These calculated values have been blurred a little, so none is exact

4H-silicon carbide, Ga–Si complex (Ga_Si–Si_C); approximate hybrid DFT (HSE06) (remark: Ga_Si–Si_C can rearrange into a lower defect); binding energy E_b for neutral pair from neutral constituents (positive = bound) 0.97 eV